The following values are all machine-learning estimates of the named functional's results, rather than calculations or measurements. Some random noise has been added.

For the binding energy (neutral pair relative to its separate neutral parts, positive if bound) of the first-neighbour pair formed by substitutional N on the O site and a single Ag atom replacing Ce in CeO2 (Fm-3m), estimated HSE06 yields 0.5 eV.
The estimated HSE06 data give the association energy (energy released on pairing, with all species neutral) for the Pt-on-Sc substitution and the Al interstitial side by side in Sc2O3 as 2.9 eV.
Estimated HSE06 binding energy (energy released when two neutral defects form a neutral pair) for the Se-on-O substitution and the La_Be substitutional defect on neighbouring sites in wurtzite BeO: -1.25 eV.
Applied to the 1NN complex of a single Pt atom replacing Mo with interstitial Mo in bulk 2H-MoS2 (remark: all defects neutral), estimated HSE06 gives the defect-defect binding energy as about 2.0 eV.
